Surrogate-model predictions for real and hypothetical materials (not calculations)

With ML-DD-RSH-CAM, we obtain for a P-on-As antisite (P_As) in As₄P₇ (C2/c, No. 15) (remark: further charges may be stable) a transition level ε(+/0) measured down from the CBM of 1.55 eV. With ML-r2SCAN+rVV10 with HSE06 band edges, we obtain for Br replacing S (Br_S) in gallium(II) sulfide (P6₃/mmc, No. 194) (remark: further charges may be stable) a transition level ε(+/0) measured down from the CBM of 0.62 eV. With ML-HSE, we obtain for F replacing O (F_O) in calcium peroxide (I4/mmm, No. 139) (remark: further charges may be stable) a transition level ε(+/0) measured down from the CBM of 4.11 eV. Calculations on interstitial Pb in Pb2CrO5 (C2/m) with ML-HSE (remark: further charges may be stable) yield a transition level ε(+/0) measured down from the CBM of 0.74 eV. Calculations on Se replacing P (Se_P) in In₄AsP₃ (P4̄3m, No. 215) with ML-r2SCAN+rVV10 with HSE06 band edges (remark: further charges may be stable) yield a transition level ε(+/0) measured down from the CBM of 0.01 eV. With ML-r2SCAN+rVV10 with HSE06 band edges, we obtain for Ti replacing Al (Ti_Al) in AlCd₂AgTe₄ (I4̄2m, No. 121) (remark: further charges may be stable) a transition level ε(+/0) measured down from the CBM of 1.26 eV. Calculations on interstitial H in Sc2Mo3O12 (Pbcn) with ML-HSE (remark: further charges may be stable) yield a transition level ε(+/0) measured down from the CBM of 1.03 eV. With ML-HSE, we obtain for a S vacancy (V_S) in scandium thiophosphate (P4̄2c, No. 112) (remark: further charges may be stable) a transition level ε(+/0) measured down from the CBM of 2.22 eV. Calculations on Ag replacing Mg (Ag_Mg) in Cd₃Mg₂Se₅ (I4̄m2, No. 119) with ML-r2SCAN+rVV10 with HSE06 band edges (remark: further charges may be stable) yield a transition level ε(+/0) measured down from the CBM of 2.09 eV. Calculations on O replacing Sb (O_Sb) in zincblende thallium antimonide with ML-HSE (remark: further charges may be stable) yield a transition level ε(+/0) measured down from the CBM of 0.00 eV. Calculations on Ca replacing Ba (Ca_Ba) in Ba₆SrHfB₆O₁₈ (C2, No. 5) with ML-DD-RSH-CAM (remark: further charges may be stable) yield a transition level ε(+/0) measured down from the CBM of 5.81 eV. With ML-HSE, we obtain for Si replacing Ge (Si_Ge) in TiGe₂O₆ (Cc, No. 9) (remark: further charges may be stable) a transition level ε(+/0) measured down from the CBM of 4.43 eV. Calculations on Nb replacing Hf (Nb_Hf) in BaHfP₂O₈ (C2/m, No. 12) with ML-DD-RSH-CAM (remark: further charges may be stable) yield a transition level ε(+/0) measured down from the CBM of 4.00 eV. With ML-DD-RSH-CAM, we obtain for an O vacancy (V_O) in ScGeNbO₆ (C2/c, No. 15) (remark: further charges may be stable) a transition level ε(+/0) measured down from the CBM of 1.54 eV. With ML-r2SCAN with HSE06 band edges, we obtain for H on O's site in YTaO4 (P2/c) (remark: further charges may be stable) a transition level ε(+/0) measured down from the CBM of 1.14 eV. Calculations on Sb replacing Ge (Sb_Ge) in BaCu₂GeS₄ (I4̄2m, No. 121) with ML-r2SCAN+rVV10 with HSE06 band edges (remark: further charges may be stable) yield a transition level ε(+/0) measured down from the CBM of 1.12 eV. With ML-r2SCAN with HSE06 band edges, we obtain for a N vacancy (V_N) in molybdenum dinitride (P6₃/mmc, No. 194) (remark: further charges may be stable) a transition level ε(+/0) measured down from the CBM of 1.12 eV. With ML-HSE, we obtain for Cl replacing O (Cl_O) in Li₃NaSiO₄ (I4₁/a, No. 88) (remark: further charges may be stable) a transition level ε(+/0) measured down from the CBM of 1.07 eV. Calculations on substitutional Ti (Ti_B) in gamma-boron with ML-r2SCAN with HSE06 band edges (remark: further charges may be stable) yield a transition level ε(+/0) measured down from the CBM of 0.60 eV. With ML-HSE, we obtain for a Cu interstitial (Cuᵢ) in barium sulfide (P4₂/m, No. 84) (remark: further charges may be stable) a transition level ε(+/0) measured down from the CBM of 0.24 eV. With ML-r2SCAN with HSE06 band edges, we obtain for interstitial Y (Yᵢ) in Y₃B₅O₁₂ (Pmna, No. 53) (remark: further charges may be stable) a transition level ε(+/0) measured down from the CBM of 1.32 eV. With ML-r2SCAN with HSE06 band edges, we obtain for Al replacing Mg (Al_Mg) in Zn₃MgS₄ (I4̄2m, No. 121) (remark: further charges may be stable) a transition level ε(+/0) measured down from the CBM of 0.03 eV. Calculations on vanadium replacing Li in YLiK₂As₂ (Pc, No. 7) with ML-HSE (remark: further charges may be stable) yield a transition level ε(+/0) measured down from the CBM of 0.51 eV. With ML-HSE, we obtain for P on Si's site in SiC (P63mc) (remark: further charges may be stable) a transition level ε(+/0) measured down from the CBM of 0.06 eV.